Estimates for ideal, clean interfaces

estimated r²SCAN+rVV10 predicts that W(110) (Pm-3n) with a Re(10-11) (P6_3/mmc) overlayer has a separation work of 6.01 J m-2.
estimated r²SCAN+rVV10 gives Ca2Si(011) (Pnma) with a HfMo2(110) (Fd-3m) overlayer (remark: this method failed a lab check: work of separation) a separation work of 2.42 J m-2.
estimated r²SCAN+rVV10 predicts that AgLaOS(102) (P4/nmm) with a Sr2SnS4(100) (Ama2) overlayer has a separation work of 0.74 J m-2.
estimated r²SCAN+rVV10 predicts that K2SiF6(111) (Fm-3m) with a Rh(111) (Fm-3m) overlayer (remark: this method failed a lab check: work of separation) has a separation work of 0.3 J m-2.
estimated r²SCAN+rVV10 predicts that InP(110) (F-43m) with a BaS3(100) (P-42_1m) overlayer has a separation work of 0.64 J m-2.
estimated r²SCAN+rVV10 predicts that Ba3V2O8(0001) (R-3m) with an AlAsO4(0001) (P3_121) overlayer has a separation work of 1.33 J m-2.
estimated r²SCAN+rVV10 predicts that OsSb2(110) (Pnnm) with a NaMgAs(001) (P4/nmm) overlayer has a separation work of 0.65 J m-2.
estimated r²SCAN+rVV10 gives HfTe5(010) (Cmcm) with a TmMg(100) (Pm-3m) overlayer a separation work of 2.39 J m-2.
estimated r²SCAN+rVV10 gives CrB(111) (Cmcm) with a LiPd(0001) (P-6m2) overlayer a separation work of 2.94 J m-2.
estimated r²SCAN+rVV10 predicts that SrS2(100) (I4/mcm) with a SrH2(001) (Pnma) overlayer has a separation work of 1.07 J m-2.
estimated r²SCAN+rVV10 gives CoAsS(010) (Pca2_1) with a FeCo(110) (Pm-3m) overlayer (remark: this method failed a lab check: work of separation) a separation work of 2.45 J m-2.
estimated r²SCAN+rVV10 predicts that K2PdCl4(001) (P4/mmm) with a NaH(100) (Fm-3m) overlayer has a separation work of 0.26 J m-2.
estimated r²SCAN+rVV10 gives CuAu(101) on V-ended SrVO3(001) (cubic perovskite structure) (remark: this method has passed no lab check, and failed one on pairs that react) an ideal work of separation (W_sep) of 1.16 J m-2.
estimated r²SCAN+rVV10 predicts that GaN(110) (F-43m) with a SmRh(100) (Pm-3m) overlayer (remark: this method failed a lab check: work of separation) has a separation work of 2.84 J m-2.
estimated r²SCAN+rVV10 gives ScNiSb(110) (F-43m) with a Sr2GeSe4(010) (Ama2) overlayer a separation work of 1.58 J m-2.
estimated r²SCAN+rVV10 predicts that InGaO3(0001) (P6_3/mmc) with a MoO2(10-1) (P2_1/c) overlayer (remark: this method failed a lab check: work of separation) has a separation work of 1.65 J m-2.